Nd2Pd12Sb7 (P-6) / ML-r²SCAN / bare plasma frequency ω_pl 2.52 eV
CaPaSb2 (R-3m), (10-14) facet / ML-r²SCAN / surface energy per unit area 0.57 J m-2
B6HfIrTi5 (C2/m) / ML-r²SCAN / B_0 221 GPa
Os(0001) on NaTaO3(120) (orthorhombic perovskite structure) / ML-r²SCAN+rVV10 with HSE06 band edges / φ_Bn 0.67 eV
Fm-3m VN(100) on F-43m GaSb(111)A / ML-r²SCAN+rVV10 with HSE06 band edges (remark: this method failed a lab check) / φ_Bn 0.63 eV
Ca2GaMg3 (R-3m) / ML-r²SCAN / shear modulus of elasticity 25.2 GPa
monolayer GaTe on W(100) / ML-r²SCAN+rVV10 / unrelaxed work of separation W_sep 3.92 J m-2
Pb(001)/Si2N2O(010) stack / ML-r²SCAN+rVV10 with HSE06 band edges / φ_Bn 4.23 eV
Ta7MnGe3B2 (R3), (11-23) surface / an ML model of the study of adsorption in HSE06 (starting from r²SCAN+rVV10's structures) / CO adsorption energy (HSE06) -2.59 eV
BaF6La (P-1) / ML-r²SCAN / valence-band hole effective mass 8.9 m_e
CsCuMgS2 (Cmme), (101) facet, from the bulk band edges / ML-r²SCAN+rVV10 / ionization potential (IP) 4.18 eV
amorphous In0.65Ge0.21Ta0.14O1.75 / ML-r²SCAN+rVV10 (remark: a learned potential made the glass) / gravimetric density 6.62 g/cc
PtTe2 contact to 1L GaSe / ML-r²SCAN+rVV10 with HSE06 band edges (remark: this method failed a lab check) / φ_Bn 0.98 eV
amorphous Sn0.35Zr0.33Si0.32O2 / ML-r²SCAN+rVV10 (remark: a learned potential made the glass) / gravimetric density 4.77 g/cc
NaSbO3/Sr0.5Ca0.5Sn0.75Ge0.25O3 on NaNbO3(001) / an ML model of a dielectric-dependent hybrid + spin-orbit coupling (remark: this method failed a lab check) / conduction band offset of Sr0.5Ca0.5Sn0.75Ge0.25O3 with respect to NaSbO3 1.42 eV
amorphous Si57Sr22Mg21 oxide / ML-HSE (remark: a learned potential made the glass) / predicted energy gap including band tails 5.43 eV
amorphous Ti0.29Sb0.4Te0.18Se0.13 / ML-r²SCAN+rVV10 (remark: a learned potential made the glass) / elastic modulus 41.2 GPa
Si in Pd at 600 K / ML-r²SCAN / GB segregation free energy -0.94 eV
GeSe3Tb (P21/c), (10-2) facet / ML-RPBE / DFT (RPBE) adsorption energy for H* 0.72 eV
NbSe2 contact to 1L SnS / ML-r²SCAN+rVV10 with HSE06 band edges (remark: this method failed a lab check) / φ_Bn 1.87 eV
Ni(111)/CaWO4(001) stack / ML-r²SCAN+rVV10 with HSE06 band edges / φ_Bn 1.36 eV
amorphous B0.36Li0.36Te0.28O1.28 / ML-r²SCAN+rVV10 (remark: a learned potential made the glass) / gravimetric density 3.74 g/cc
amorphous Co0.61La0.14P0.25 / ML-r²SCAN (remark: a learned potential made the glass; the modulus is about 15% above a fully relaxed glass's) / elastic modulus 113 GPa
Ag2F2INa (P21/m) / ML-r²SCAN and r²SCAN+rVV10 / ε(0) 9.3